ML-r2SCAN+rVV10 predicts that MnSb2Te4 (2L) (remark: this method failed a lab check) has an energy per unit area required to separate the layers of 0.314 J m-2.

ML-DFT-r2SCAN gives Mg4Ca3Sr [P4/mmm, no. 123] a predicted band gap of 0.00 eV.

ML-r2SCAN+rVV10 predicts that HgBeLi2As2 [R3m, no. 160] (calculated at 300 K) has an isotopically pure lattice thermal conductivity of 2.39 W/m-K.

ML-r2SCAN+rVV10 predicts that non-crystalline Si–Zr–O–N (35.9 at.% Si, 4.9 at.% Zr, 14.2 at.% O and 45 at.% N) (remark: a learned potential made the glass) has an E-modulus of 199 GPa.

ML-DFT-r2SCAN predicts that AlNi7Sb2As2 [I4/mmm, no. 139] has a plasma energy of 4.29 eV.

ML-r2SCAN+rVV10 predicts that the interface between Ni(001) and TaN-terminated Ta2N(11−21) (remark: this method failed a lab check) has a reversible work per unit area to separate the interface into two free surfaces of 4.56 J m-2.

ML-DFT-r2SCAN predicts that a V(Te)× center in MgTeO4 [Cmcm, no. 63] (at the Te-rich extreme) has an E_form of 8.92 eV.

ML-r2SCAN+rVV10 gives W2FeI10 (2L) (remark: this method failed a lab check) an energy per unit area required to separate the layers of 0.247 J m-2.

ML-DFT-r2SCAN predicts that non-crystalline GeAsSe (atomic ratio Ge:As:Se = 46:17:37) (remark: a learned potential made the glass) has a DC dielectric constant of 19.3.

ML-DFT-r2SCAN predicts that Be5Ga4Ag [Pmmm, no. 47] has a plasma energy of 7.86 eV.

ML-DFT-r2SCAN predicts that B and Ge on each other's sites in Sr3Ge2B6O16 [P-1] (charge: 0) has a swap energy ΔE_swap for two nearby atoms of 0.98 eV.

ML-r2SCAN+rVV10 gives KAs2Au2F11 [P2_1/c, no. 14] a m_h* of 10.8 m_e.

ML-r2SCAN+rVV10 predicts that the 1L-GaS/Mo(110) interface has an energy per unit area to separate the interface into unrelaxed slabs of 1.44 J m-2.

ML-DFT-r2SCAN predicts that TiPt8 on AlN(0001) has an interface energy of 1.57 J m-2.

ML-DFT-HSE06 predicts that Te on Sn's site in CsYSnTe3 [P21/m] (remark: further charges may be stable) has a trap level E_t − E_v (−/0) of 0.79 eV.

ML-DFT-r2SCAN gives Mg9Zr2Ti4Cr5 [R3m] a predicted band gap of 0.00 eV.